Approximate values from a learned model for materials that may not exist (not calculations):

Q: What does ML-DD-RSH-CAM give for LiSn2N3 (P2_1/c, #14)?
A: The predicted band-gap energy is 2.48 eV.

Q: What does ML-DFT (r2SCAN) give for LiCo2In9 (P6/mmm, #191)?
A: The plasma frequency is 3.05 eV.

Q: What does ML-hybrid DFT (HSE06) give for ZnSnPt2F10 (C2/c, #15)?
A: The predicted band-gap energy is 3.11 eV.

Task: estimate the ML-r²SCAN+rVV10 result for monolayer ZrSe3 on Pb(111).
Answer: work of adhesion W_adh for rigid separation 0.75 J m-2

Task: estimate the ML-DFT (r2SCAN) result for a TaCrSi(11-21) slab (P-62m, #189).
Answer: adsorption energy E_ads of F at the r2SCAN level -2.07 eV

Task: estimate the ML-DFT (r2SCAN) result for Tm(SO4)(OH) (P21/c) (remark: without LO-TO splitting).
Answer: highest phonon wavenumber at q = 0 (without LO–TO splitting) 3775 cm-1

Task: estimate the ML-DFT (r2SCAN) result for CuOs on amorphous ZrO2 (remark: a learned potential made the glass).
Answer: work of adhesion W_ad for rigid separation 1.55 J m-2

Task: estimate the ML-DFT (r2SCAN) result for the HfO2–RuW interface, with 2 O/nm² at the interface (remark: a learned potential made the glass).
Answer: work of adhesion W_ad for rigid separation 2.75 J m-2

Task: estimate the ML-DFT (r2SCAN) result for Ca2Ti4Ag6N11 (P1, #1).
Answer: bulk modulus B 112 GPa

Q: What does ML-hybrid DFT (HSE06) give for Pt8Cr10N4O2 (P-1)?
A: The predicted band-gap energy is 0.00 eV.

Task: estimate the ML-r²SCAN+rVV10 with HSE06 band edges result for P4/nmm SrHCl(001) on Pm-3m CsCl(110).
Answer: valence band discontinuity ΔE_v (positive if higher in SrHCl) 0.44 eV

Q: What does ML-DFT (r2SCAN) give for the (111) surface of Ti2ON2 (Ibca)?
A: The valence band maximum below the vacuum level is 5.94 eV.